At the ML-r2SCAN+rVV10 with HSE06 band edges level, orthorhombic YCuS2(101) deposited on rhombohedral CsICl2(10-11) shows a valence band lineup (YCuS2 measured from CsICl2) of 1.08 eV.

According to ML-r2SCAN+rVV10 with HSE06 band edges, Fm-3m NaH(100) on Fm-3m MgS(100) has a valence band lineup (NaH measured from MgS) of -0.74 eV.

According to ML-r2SCAN+rVV10 with HSE06 band edges, cubic SrSe(100) deposited on monoclinic LuNbO4(110) has a valence band lineup (SrSe measured from LuNbO4) of 2.24 eV.

According to ML-r2SCAN+rVV10 with HSE06 band edges, hexagonal WS2(0001) deposited on hexagonal ZnO(10-10) has a valence band lineup (WS2 measured from ZnO) of 1.10 eV.

At the ML-r2SCAN+rVV10 with HSE06 band edges level, cubic AlP(110) deposited on palmierite-type Ba3V2O8(01-12) shows a valence band lineup (AlP measured from Ba3V2O8) of 3.13 eV.

According to ML-r2SCAN+rVV10 with HSE06 band edges, layered LiNbO2(0001) deposited on CuGdO2(11-20) [P63/mmc] (remark: 4f levels left out) has a valence band lineup (LiNbO2 measured from CuGdO2) of 2.03 eV.

According to ML-r2SCAN+rVV10 with HSE06 band edges, tetragonal YPO4(100) deposited on rhombohedral B6As(10-11), coincidence cell 3 has a valence band lineup (YPO4 measured from B6As) of -2.86 eV.

At the ML-r2SCAN+rVV10 with HSE06 band edges level, zircon-type HfSiO4(100) deposited on monoclinic Lu2WO6(101) shows a valence band lineup (HfSiO4 measured from Lu2WO6) of -0.31 eV.

According to ML-r2SCAN+rVV10 with HSE06 band edges, Fm-3m KI(100) on Fm-3m BaO(100) has a valence band lineup (KI measured from BaO) of -1.16 eV.

According to ML-r2SCAN+rVV10 with HSE06 band edges, cubic CaF2(111) deposited on hexagonal GdInO3(11-20) (remark: 4f levels left out) has a valence band lineup (CaF2 measured from GdInO3) of -3.00 eV.

At the ML-r2SCAN+rVV10 with HSE06 band edges level, P63mc AlN(11-20) on I-4 BAsO4(100) shows a valence band lineup (AlN measured from BAsO4) of 2.91 eV.

According to ML-r2SCAN+rVV10 with HSE06 band edges, hexagonal CuAlO2(10-10) deposited on tetragonal ZnGeAs2(101) has a valence band lineup (CuAlO2 measured from ZnGeAs2) of -1.47 eV.

At the ML-r2SCAN+rVV10 with HSE06 band edges level, hexagonal AlN(10-10) deposited on tetragonal Ba2SnO4(001) shows a valence band lineup (AlN measured from Ba2SnO4) of 1.44 eV.

At the ML-r2SCAN+rVV10 with HSE06 band edges level, cubic ZnS(100) deposited on zinc-blende ZnTe(110) shows a valence band lineup (ZnS measured from ZnTe) of -1.19 eV.

At the ML-r2SCAN+rVV10 with HSE06 band edges level, monoclinic LuTaO4(010) deposited on rock-salt MgO(100) shows a valence band lineup (LuTaO4 measured from MgO) of -1.79 eV.

At the ML-r2SCAN+rVV10 with HSE06 band edges level, cubic TlBr(110) deposited on orthorhombic Bi2TeO6(010) shows a valence band lineup (TlBr measured from Bi2TeO6) of 1.33 eV.